Within ML-r²SCAN+rVV10 with HSE06 band edges, KBr(100)/BeS(110) is found to have a VBO (KBr − BeS) of -0.29 eV. BaZnO$_2$(01$\bar{1}$2)/MgGeP$_2$(001) was studied in ML-r²SCAN+rVV10 with HSE06 band edges, where its VBO (BaZnO$_2$ − MgGeP$_2$) equals -1.86 eV.